Estimates from a network trained on simulations for materials that may not exist (not first-principles results)

With ML-r²SCAN, we obtain for Br in Cu at 700 K a grain-boundary segregation free energy ΔG_seg of -1.1 eV.
Calculations on a (10-1) slab of Co3LaO6 [C2/m] (from the bulk band edges) with ML-r²SCAN+U yield an IP of 5.7 eV.
With ML-r²SCAN+rVV10 with HSE06 band edges, we obtain for the NbS2–PtS2 monolayer interface (remark: this method failed a lab check) a Schottky barrier to the conduction band of 1.8 eV.
Calculations on Mn6FeSn2 [P-62m] with ML-r²SCAN yield a formation energy from the elements of 0.0 eV/atom.
Calculations on monolayer MoSe2 on Ag(111) with ML-r²SCAN+rVV10 with HSE06 band edges (remark: this method failed a lab check) yield a Schottky barrier to the conduction band of 0.5 eV.
With ML-r²SCAN, we obtain for a (110) slab of Th2Sr2Si3 [I2_13] a surface energy per unit area of 1.0 J m⁻².
With ML-r²SCAN, we obtain for Bi10O24Te3 [C2] an optical dielectric constant of 5.1.
Calculations on largely disordered In3Be/amorphous ZrO2 with ML-r²SCAN (remark: a learned potential made the glass; this method failed a lab check) yield an effective work function of 3.8 eV.